crystal  space group  system  method  remark  result
CaIn2Te2S2  Cccm, #66  -  an ML model of an optimally tuned hybrid with spin-orbit coupling  -  predicted band gap 2.48 eV
a-IGTO (In:Ga:Sn = 64:20:16)  -  -  ML-r2SCAN meta-GGA  a learned potential made the glass  DC dielectric constant 15.2
Ti12Zn5Fe2Ag5  P4/mmm, #123  -  ML-r2SCAN meta-GGA  -  bare plasma frequency ωpl 2.73 eV
Cu6Ge5O14(CO4)  P1  -  ML-r2SCAN meta-GGA  -  shear modulus of elasticity 26.0 GPa
(0 1 0) F(OH)2Br·2H2O surface  C2/c, #15  from the bulk band edges  ML-HSE06 hybrid DFT  -  ionization potential 7.93 eV
Al0.25Ga0.75As/Si0.15625Ge0.84375 on Si0.75Ge0.25(001)  -  -  ML-HSE06 + spin-orbit coupling  this method failed a lab check  hole barrier from Al0.25Ga0.75As into Si0.15625Ge0.84375 -0.57 eV
MgGa4Sb4S  R3m  -  ML-r2SCAN meta-GGA  -  electronic part of the relative permittivity at the r²SCAN level 11.7
InGa2Sb3  Cc, #9  Sn(Sb) defect  ML-r2SCAN+rVV10 with HSE06 band edges  further charges may be stable  acceptor level (0/1-) above Ev 0.00 eV
Cu3ZrO5  P21, #4  -  ML-r2SCAN meta-GGA  -  shear modulus of elasticity 56 GPa
SrHfGe2  Amm2, #38  -  ML-r2SCAN meta-GGA  -  ΔEf -0.58 eV atom⁻¹
(0 0 1) LaAlS3 surface  P21/c, #14  -  ML-r2SCAN+rVV10  -  surface energy 0.68 J/m^2
La2BiO2 (101)/KPrTe2 (10-14)  -  -  ML-r2SCAN+rVV10 with HSE06 band edges  this method failed a lab check; 4f levels left out  n-type SBH 0.40 eV
La24ZnCu2Au6  C2/m  -  ML-r2SCAN, quasi-harmonic to first order  -  average linear CTE at 300 K (r2SCAN) 11.3 10⁻⁶/K
a-W-H (34 at.% H, balance W)  -  -  ML-r2SCAN meta-GGA  a learned potential made the glass  formation energy 0.24 eV atom⁻¹
Zr2Ti2N3  C2/m  -  ML-HSE06 hybrid DFT  -  predicted band gap 0.00 eV
CdBeS2  R3m  Li on Be's site  an ML model of the study of a defect (r2SCAN, against HSE06's band edges, with one trapped carrier's self-interaction removed)  further charges may be stable  ΔHf of the defect at EF = E_VBM + Eg/2 in its most favorable growth limit -0.43 eV
(1 0 1) InZn2AlSe4 surface  I-42m, #121  from the bulk band edges  ML-HSE06 hybrid DFT  -  ionization potential 5.49 eV
(1 1 2) BaPb3O surface  P4/nmm, #129  -  ML-r2SCAN meta-GGA  -  surface energy 0.35 J/m^2
ZrCu3TeW3O14  C2/c  -  ML-r2SCAN+U and HSE06  -  static k value 25.4
Mg2FeRhIr2Ga2  P-4m2  -  ML-r2SCAN meta-GGA  -  ΔEf -0.47 eV atom⁻¹
amorphous Si89H11 at 2.196 g/cm³  -  -  ML-r2SCAN+rVV10  a learned potential made the glass  formation energy 0.26 eV atom⁻¹
NiSb on a BeTe (110) substrate  -  -  ML-r2SCAN meta-GGA  -  interface energy E_int 0.98 J/m^2
P63/mmc C(0001) on F-43m GaP(100), fit 3  -  -  ML-r2SCAN+rVV10 with HSE06 band edges  this method failed a lab check  n-type SBH 1.77 eV
Zn8In2AsPS8  Cc  -  ML-r2SCAN+rVV10  -  ΔEf -0.81 eV atom⁻¹
Ti2VZnFe6Co  P4/mmm, #123  -  ML-r2SCAN meta-GGA  -  ΔEf -0.09 eV atom⁻¹
AgBe2InSe4  I-42m, #121  -  ML-r2SCAN meta-GGA  -  bulk modulus 64 GPa
Ba2PrPuO6  Fm-3m, #225  -  ML-r2SCAN meta-GGA  -  valence-band hole effective mass 6.1 m_e
FeCoAg2S8  P-1, #2  -  ML-r2SCAN meta-GGA  -  shear modulus of elasticity 33.8 GPa
CuZn (110)/CaTiO3 (100) interface  -  -  ML-r2SCAN+rVV10 with HSE06 band edges  -  n-type SBH 0.22 eV
Bi3InTa4O16  P1, #1  -  ML-r2SCAN meta-GGA  -  bulk modulus 119 GPa
TaN (110)/1L-BiOCl junction  -  -  ML-r2SCAN+rVV10  -  ideal work of separation (unrelaxed) 2.50 J/m^2
P-62m Pd2Si(11-21) on R-3m Bi2Se3(0001)  -  -  ML-r2SCAN+rVV10 with HSE06 band edges  this method failed a lab check  n-type SBH -0.81 eV